Estimates for ideal, clean interfaces

At the estimated r²SCAN+rVV10 level, P2/c ScTaO4(010) on P-3m1 Rb2PtC2(11-20) shows a work of separation (WoS) of 0.8 J m-2. According to estimated r²SCAN+rVV10, Fd-3m LiGa(100) on top of Im-3m Cs(100) has a work of separation (WoS) of 0.5 J m-2. At the estimated r²SCAN+rVV10 level, Cmcm LaRh(010) on top of P63mc Ru7B3(10-10) shows a work of separation (WoS) of 2.9 J m-2. According to estimated r²SCAN+rVV10, P63/mmc TaS2(0001) on top of Fm-3m SrO(100) (remark: this method failed a lab check: work of separation) has a work of separation (WoS) of 0.7 J m-2. According to estimated r²SCAN+rVV10, Pmn21 Cu2MgSiS4(010) on P42/mnm GeO2(110) has a work of separation (WoS) of 0.7 J m-2. According to estimated r²SCAN+rVV10, I41/amd WB(001) on Pnma CoB(001) has a work of separation (WoS) of 4.7 J m-2. At the estimated r²SCAN+rVV10 level, Fm-3m Th(100) on Pm-3m HoTl(100) shows a work of separation (WoS) of 2.4 J m-2. At the estimated r²SCAN+rVV10 level, Fm-3m NaF(100) on top of Fm-3m PbSe(100) shows a work of separation (WoS) of 0.4 J m-2.